Neural-network predictions.

GaLiF₄ [P2₁/m] by ML-DFT (r2SCAN) → absolute infrared intensity of the most intense band 285 km/mol
Zn₄PtSc [P6/mmm] by ML-DFT (r2SCAN) → unscreened free-electron (Drude) plasma energy 5.23 eV
Zr₂CuN₃ [R-3m] by ML-DFT (r2SCAN) → bandgap (r2SCAN, SOC not included) 1.19 eV
P63/mmc Mg(0001) on Pm-3m LaPb3(100) by ML-r²SCAN+rVV10 → work function of the film minus that of the substrate 0.14 eV